| Compound | Theory | ΔG_seg at grain boundaries [eV] |
|---|---|---|
| Tl solute in Ru at 650 K | ML-DFT-r2SCAN | -0.96 |
| Al solute in Mo at 600 K | ML-DFT-r2SCAN | -0.24 |
| Ta solute in W at 550 K | ML-DFT-r2SCAN | -0.22 |
| Cl solute in Ti at 850 K | ML-DFT-r2SCAN | -0.36 |
| Ge solute in Cu at 550 K | ML-DFT-r2SCAN | -0.39 |
| Zr in Ru at 850 K | ML-DFT-r2SCAN | -0.61 |
| Sc solute in Al at 400 K | ML-DFT-r2SCAN | -0.40 |
| Zn in W at 800 K | ML-DFT-r2SCAN | -0.89 |
| Bi solute in Co at 500 K | ML-DFT-r2SCAN | -1.07 |
| Sc solute in Ni at 500 K | ML-DFT-r2SCAN | -0.96 |
| C solute in Al at 450 K | ML-DFT-r2SCAN | -0.51 |
| In solute in Al at 900 K | ML-DFT-r2SCAN | -0.49 |